Machine-learning estimates, not calculations

At the ML-r2SCAN+rVV10 level, CsCl-type ErMg(111)/hexagonal Ta₂GaC(0001) shows a work of separation of 3.5 J/m².